Surrogate-model predictions

* film of W5Si3(110) on Cr2AlC(0001): surrogate r2SCAN+rVV10 ideal work of separation (W_sep) 5.5 J/m²
* P63/mmc Hf(10-11) on F-43m InAs(100): surrogate r2SCAN+rVV10 (remark: this method failed a lab check: work of separation) ideal work of separation (W_sep) 2.67 J/m²
* film of LaBi(100) on TiW(100) [bcc (100)]: surrogate r2SCAN+rVV10 ideal work of separation (W_sep) 2.38 J/m²
* P6422 TaSi2(10-10) on Fddd TiSi2(111): surrogate r2SCAN+rVV10 ideal work of separation (W_sep) 2.86 J/m²
* Pnma Cr3C2(001) on I4/mmm TaNi2(112): surrogate r2SCAN+rVV10 ideal work of separation (W_sep) 4.65 J/m²
* film of PtGe2(101) on Ba2ZnN2(101): surrogate r2SCAN+rVV10 (remark: this method failed a lab check: work of separation) ideal work of separation (W_sep) 1.04 J/m²
* F-43m CdTe(110) on F-43m BAs(110): surrogate r2SCAN+rVV10 ideal work of separation (W_sep) 0.69 J/m²
* P63/mmc Ti(0001) on Cmcm VB(111): surrogate r2SCAN+rVV10 ideal work of separation (W_sep) 5.32 J/m²
* film of ZrMo2(100) on GeS(001): surrogate r2SCAN+rVV10 (remark: this method failed a lab check: work of separation) ideal work of separation (W_sep) 3.13 J/m²
* Cd(0001)/rock salt-structured VN(001) interface: surrogate r2SCAN+rVV10 (remark: this method has passed no lab check, and failed one on pairs that react) separation work 0.91 J/m²
* Ni(001)/orthorhombic perovskite-structured NaTaO3(120) interface: surrogate r2SCAN+rVV10 (remark: this method failed a lab check: a work of adhesion's change between two substrates) separation work 1.31 J/m²
* film of TiAl(110) on CoGa(111): surrogate r2SCAN+rVV10 ideal work of separation (W_sep) 4.21 J/m²